Estimates, from a fitted model

# ML-estimated atomic volume Ω [Å³ per atom]; ML-estimated Young's modulus [gigapascals]; ML-estimated enthalpy of formation [eV/atom]; ML-estimated melting point [K]
CuSi3W3 = 13.93 311 -0.22 1918
Al12Ca5Fe4Gd5Si6 = 19.37 134 -0.56 1512
Te16H4F6Cl2S2 [P-1] = 23.6 25.8 -0.54 548
Cs3Nb2Te11As = 36.8 22.1 -0.58 910
SiSbIr = 18.30 231 -0.50 1634
CsH5O7VYb = 12.35 58 -2.04 1034
AuC3NS2O5 = 16.13 19.7 -0.48 481
Cs2SnSb2Se9 [P21] = 32.6 23.5 -0.56 780